Properties predicted by machine learning for materials that may not exist:

ML-r²SCAN predicts that YN/amorphous Al2O3 (remark: a learned potential made the glass) has a work per unit area to separate the interface without relaxation of 2.09 J/m².
ML-r²SCAN+rVV10 predicts that C10H12BrFO2 (P2_1) has an estimated energy gap of 4.13 eV.